{"formula": "amorphous SiO2/HfO2 with an oxide layer of 75% Zn and 25% Ba", "xc": "ML-r²SCAN", "remark": "a learned potential made the glass; this method failed a lab check; the HfO2 is largely crystalline", "ΔVth [V]": -0.720}
{"formula": "BeO_x-inserted amorphous SiO2/HfO2 at a cation dose of 3.6×10¹⁴ cm⁻²", "xc": "ML-r²SCAN", "remark": "a learned potential made the glass; this method failed a lab check; the HfO2 is largely crystalline", "ΔVth [V]": 0.054}
{"formula": "(Ho,Sn)Ox-inserted amorphous SiO2/HfO2 (inserted cations: 50% Ho, 50% Sn)", "xc": "ML-r²SCAN", "remark": "a learned potential made the glass; this method failed a lab check; the HfO2 is largely crystalline", "ΔVth [V]": -0.182}
{"formula": "(Be,Tm)Ox-inserted amorphous SiO2/HfO2 (inserted cations: 50% Be, 50% Tm)", "xc": "ML-r²SCAN", "remark": "a learned potential made the glass; this method failed a lab check; the HfO2 is largely crystalline", "ΔVth [V]": -0.133}
{"formula": "(Pm,Lu)Ox-inserted amorphous SiO2/HfO2 (inserted cations: 75% Pm, 25% Lu)", "xc": "ML-r²SCAN", "remark": "a learned potential made the glass; this method failed a lab check; the HfO2 is largely crystalline", "ΔVth [V]": -0.476}
{"formula": "(U,In)Ox-inserted amorphous SiO2/HfO2 (inserted cations: 75% U, 25% In)", "xc": "ML-r²SCAN", "remark": "a learned potential made the glass; this method failed a lab check; the HfO2 is largely crystalline", "ΔVth [V]": -0.174}
{"formula": "(La,C)Ox-inserted amorphous SiO2/HfO2 (inserted cations: 75% La, 25% C)", "xc": "ML-r²SCAN", "remark": "a learned potential made the glass; this method failed a lab check; the HfO2 is largely crystalline", "ΔVth [V]": -0.615}
{"formula": "amorphous SiO2/HfO2 with an oxide layer of Sc", "xc": "ML-r²SCAN", "remark": "a learned potential made the glass; this method failed a lab check; the HfO2 is largely crystalline", "ΔVth [V]": -0.118}